ScPO4 (110) with a CoAl (111) overlayer was studied in ML-r2SCAN+rVV10, where its shortest distance across equals 1.9 Å.

Ga2AsP (001) [zincblende (100)] with a SrPd5 (10-10) overlayer was studied in ML-r2SCAN+rVV10, where its shortest distance across equals 2.3 Å.